Approximate values: calculated results with some random noise added.

Going by approximate r2SCAN (VASP, on a learned potential's structure, cutoff ev: 450, mesh ang: 32), the segregation energy per defect for the Σ27(115) boundary of Cu co-doped with O (interstitial site 2) and S (large-volume substitutional site) should be -0.5 eV.
The approximate r2SCAN (VASP, on a learned potential's structure, mesh ang: 24) result for the segregation energy per defect of a Σ5(310) grain boundary in Ir with substitutional S at the loose site is about -1.9 eV.
Within approximate r2SCAN (Ansatz, on a learned potential's structure, mesh ang: 32), the segregation energy per defect for the Ru (101̄2) GB containing a vacancy at its loose site comes to -0.3 eV.
For reference, the approximate LDA (VASP, on a learned potential's structure, mesh ang: 32) segregation energy per defect for a Σ5(310) grain boundary in Mo with O in hole 3 is -2.3 eV.
Approximate r²SCAN | a Σ17(530) grain boundary in Mo with O in hole 3 | segregation energy per defect | -2.02 eV
Density functional theory with approximate r2SCAN (Ansatz, on a learned potential's structure, grain ang: 16, mesh ang: 32, relaxed ang: 10) puts the segregation energy per defect for the (510) Σ13 coincidence-site-lattice boundary of molybdenum with an interstitial carbon atom in hole 1 at about -2.5 eV.
Estimated segregation energy per defect for a Σ3(112) grain boundary in W with P for its tight atom (approximate r2SCAN (VASP, on a learned potential's structure, cutoff ev: 450, mesh ang: 32, semicore: True)): about -1.04 eV.
As for a Σ27(552) grain boundary in Mo with its roomy atom taken out, the segregation energy per defect with approximate r²SCAN comes out at -0.7 eV.
The approximate r2SCAN (VASP, on a learned potential's structure, cutoff ev: 450, mesh ang: 32, semicore: True) functional places the segregation energy per defect for a Σ3(112) grain boundary in Rh with S at interstitial site 1 and Cl at interstitial site 3 at -1.2 eV.
